Estimates, from a fitted model

For each compound: ML-estimated formation energy [eV per atom]; ML-estimated Debye characteristic temperature [K]; ML-estimated shear modulus μ [GPa]; ML-estimated Young's modulus [gigapascals]; ML-estimated melting temperature [K]
Zn3Pt, -0.41, 270, 39.2, 110, 1200
Cu3AuSe2, -0.16, 180, 18.4, 49.4, 1100
PtW3, -0.07, 320, 125, 333, 2600
AuO, -0.02, 180, 22.4, 58, 1000
N7Zr5, -1.7, 600, 132, 318, 2600
Ge3Ir5, -0.25, 270, 82, 218, 1600
RbClO2F2, -1.1, 180, 6.0, 15.4, 380
La3Tl0.25Te0.75, -0.77, 170, 23.8, 62, 1600
KCdBO3, -2.1, 330, 26.6, 71, 1300
HoScCr2FeO7, -2.9, 510, 81, 206, 2100
TbTeO4F, -2.5, 370, 48.3, 125, 1600
Si2Mn, -0.28, 730, 119, 291, 1500
TlBr3, -0.58, 100, 5.7, 14.8, 430
NaZnN, -0.23, 460, 53, 128, 1200
AlBiSeF4, -2.6, 270, 24.9, 62, 970
Pd5HgSi, -0.45, 270, 53, 150, 1400
P3O, -0.65, 330, 19.6, 47.5, 820
TeSeO5, -0.9, 280, 24.2, 61, 830
Al7Mo10, -0.25, 490, 111, 285, 2000
Rb2ReI6, -0.8, 100, 6.1, 15.8, 830
Er3Mn2Fe3Te2S9, -1.3, 250, 25.1, 65, 1400
Mn4Cd13, 0.03, 210, 28.1, 76, 900
HfSe0.9312S0.0288 [Fm-3m], -1.3, 290, 65, 163, 2300
BaLa2HgO5, -2.9, 280, 41.7, 108, 1800